# Estimates from a network trained on simulations for real and hypothetical materials

With ML-RPBE, we obtain for the (1 1 2) facet of CrCo5Ge2 [P4/mmm] a H adsorption energy (RPBE) of -0.62 eV.

Calculations on a Si(Sb) center in LiCu2SbS4 [I-42m] (optimal growth conditions for forming the defect) with ML-r2SCAN with HSE06 band edges (remark: further charges may be stable) yield a defect formation energy with E_F halfway between the VBM and CBM of 0.27 eV.

Calculations on Na2SnS3 [Cmc21] with ML-r²SCAN yield a rigidity modulus of 9.2 GPa.

With ML-r²SCAN, we obtain for the interface between SbPb and SiO2 (remark: a learned potential made the glass) an unrelaxed W_sep of 0.06 J/m².